Estimated by a model fitted to DFT

According to ML-r2SCAN+rVV10, Fm-3m Ir(100) on Fm-3m NiO(100) (remark: this method failed a lab check: work of separation) has a work of separation W_sep of 1.6 J m⁻².
At the ML-r2SCAN+rVV10 level, the Nb(110)–La-terminated X1 oxyorthosilicate-structured La₂SiO₅(010) interface (remark: this method failed a lab check: a work of adhesion's change between two substrates) shows a work of separation W_sep of 1.5 J m⁻².
According to ML-r2SCAN+rVV10, Pnma PdGe(011) on P-3m1 Ta2C(01-11) has a work of separation W_sep of 2.6 J m⁻².
According to ML-r2SCAN+rVV10, P-62m CaAgAs(10-10) on P-3m1 CaMg2Sb2(10-11) has a work of separation W_sep of 1.1 J m⁻².